Estimates for ideal, clean interfaces

surrogate r2SCAN+rVV10 gives I4/mcm TlInSe2(100) on Fd-3m C(100) a work of separation of 1.06 J/m².
surrogate r2SCAN+rVV10 predicts that the tetragonal MgF$_{2}$ (100)/orthorhombic AlTaO$_{4}$ (010) interface has a work of separation of 1.05 J/m².